crystal; space group; system; method; remark; result
Si0.39Al0.32Y0.29O1.695 glass; -; -; ML-hybrid DFT (HSE06); a learned potential made the glass; estimated E_g including tail states 5.65 eV
ZrNi on CdTe(001); -; -; ML-DFT (r2SCAN); -; interfacial energy per unit area (γ_int) 0.23 J/m2
Fm-3m NaH(100) on I4/mmm TiAl3(001); -; -; ML-r2SCAN+rVV10; this method failed a lab check; work of separation (WoS) 1.02 J/m2
Ge0.78Ba0.15Al0.07O1.81 glass; -; -; ML-r2SCAN with HSE06's shift; "a learned potential made the glass; this method failed a lab check"; estimated optical band gap E_g from the Tauc plot 4.54 eV
SnSi3C4; Pmc2_1, #26; -; ML-hybrid DFT (HSE06); -; formation energy per atom -0.02 eV per atom
CaCoCs2Br6; Fm-3m, #225; -; ML-r2SCAN+U+rVV10; -; formation energy per atom -1.78 eV per atom
Al0.3125Ga0.6875As–In0.0625Al0.3125Ga0.625P heterointerface, pseudomorphic on GaAs(001); -; -; ML-HSE06 + spin-orbit coupling; this method failed a lab check; E_v(Al0.3125Ga0.6875As) - E_v(In0.0625Al0.3125Ga0.625P) 0.32 eV
CaFe2O4-type SrIn2O4 (001)/orthorhombic CaZrO3 (001); -; -; ML-r2SCAN+rVV10; this method failed a lab check; work of separation (WoS) 1.77 J/m2
Ga3Al6Ce2N13; Immm, #71; -; ML-DFT (r2SCAN); -; estimated E_gap 0.40 eV
rhombohedral CdCN2 (01-12)/RhTaO4 (010) (P2/c); -; -; ML-r2SCAN+rVV10; this method failed a lab check; work of separation (WoS) 1.17 J/m2
Na2Li3Ga5Se10O40; C2/m; -; ML-hybrid DFT (HSE06); -; estimated E_gap 4.72 eV
Sc2SrSiN4; Pmn2_1, #31; temperature: 300; ML-DFT (r2SCAN); -; isotropic average of the lattice thermal conductivity tensor at 300 K without isotopic disorder (phonon Boltzmann equation, r2SCAN meta-GGA) 9.9 W m-1 K-1